# Approximate values from a learned model for known or invented materials (not calculations)

Task: estimate the ML-HSE06 with spin–orbit coupling result for the In0.625Ga0.375As0.5625Sb0.4375/AlxGa1−xAs (x = 0.75) interface, (001) orientation, at the in-plane lattice constant of InAs (remark: this method failed a lab check).
Answer: electron barrier from the first layer into the second 0.52 eV